amorphous Si58B28Ti14 oxide was studied in ML-r2SCAN+rVV10 (remark: a learned potential made the glass), where its energy of formation ΔEf equals -2.89 eV per atom. melt-quenched amorphous (SiO2)0.614(TiO2)0.328(Al2O3)0.058 was studied in ML-r2SCAN+rVV10 (remark: a learned potential made the glass), where its energy of formation ΔEf equals -3.06 eV per atom. amorphous In59Zn22Sn14Hf5 oxide was studied in ML-r2SCAN+rVV10 (remark: a learned potential made the glass), where its energy of formation ΔEf equals -1.85 eV per atom. amorphous Si72Co17B4P7 was studied in ML-r²SCAN (remark: a learned potential made the glass), where its energy of formation ΔEf equals 0.10 eV per atom. Within ML-r2SCAN+rVV10, melt-quenched amorphous (SiO2)0.718(Lu2O3)0.282 (remark: a learned potential made the glass) is found to have an energy of formation ΔEf of -3.31 eV per atom. Within ML-r2SCAN+rVV10, amorphous Si77B23 oxynitride with 69% N (remark: a learned potential made the glass) is found to have an energy of formation ΔEf of -1.51 eV per atom. Within ML-r²SCAN, amorphous Zr64Mo23W13 (remark: a learned potential made the glass) is found to have an energy of formation ΔEf of 0.19 eV per atom. melt-quenched amorphous Si0.82Al0.18O0.82N0.727 was studied in ML-r2SCAN+rVV10 (remark: a learned potential made the glass), where its energy of formation ΔEf equals -2.01 eV per atom. Within ML-r2SCAN+rVV10, amorphous C47P31Na22 oxide (remark: a learned potential made the glass) is found to have an energy of formation ΔEf of -2.24 eV per atom. amorphous Al63Fe23Ta14 oxynitride with 50% N was studied in ML-r2SCAN+rVV10 (remark: a learned potential made the glass), where its energy of formation ΔEf equals -2.01 eV per atom. amorphous Si66Ti16Ni10W8 oxide was studied in ML-r2SCAN+rVV10 (remark: a learned potential made the glass), where its energy of formation ΔEf equals -2.85 eV per atom. Within ML-r2SCAN+rVV10, melt-quenched amorphous (ZrO2)0.74(Al2O3)0.105(SiO2)0.077(HfO2)0.077 (remark: a learned potential made the glass) is found to have an energy of formation ΔEf of -3.54 eV per atom. Within ML-r2SCAN+rVV10, melt-quenched amorphous La0.4Si0.4B0.2O0.282N0.945 (remark: a learned potential made the glass) is found to have an energy of formation ΔEf of -1.82 eV per atom. amorphous In76Zn15W9 oxide was studied in ML-r2SCAN+rVV10 (remark: a learned potential made the glass), where its energy of formation ΔEf equals -1.82 eV per atom. melt-quenched amorphous (TiO2)0.63(Bi2O3)0.274(Nb2O5)0.096 was studied in ML-r2SCAN+rVV10 (remark: a learned potential made the glass), where its energy of formation ΔEf equals -2.56 eV per atom. amorphous hafnium zirconium barium oxide (Zr/(Hf+Zr+Ba) = 0.38, Ba/(Hf+Zr+Ba) = 0.11) was studied in ML-r2SCAN+rVV10 (remark: a learned potential made the glass), where its energy of formation ΔEf equals -3.67 eV per atom.